Machine-learning estimates, not calculations

ML-estimated r2SCAN+rVV10 predicts that rock-salt TbAs (100) on a tetragonal Mo3B2 (201) substrate has a work of separation of 2.29 J/m².
ML-estimated r2SCAN+rVV10 predicts that Pm-3m RuAl(110) on P4/nmm AgLaOS(102) (remark: this method failed a lab check: work of separation) has a work of separation of 1.62 J/m².
ML-estimated r2SCAN+rVV10 predicts that Be (0001) deposited on LiTaO3 (10−10) (remark: this method failed a lab check: a work of adhesion's change between two substrates) has a work of separation of 0.88 J/m².
ML-estimated r2SCAN+rVV10 predicts that P63/mmc Ta3AlC2(0001) on P6/mmm LaZn5(0001) has a work of separation of 4.09 J/m².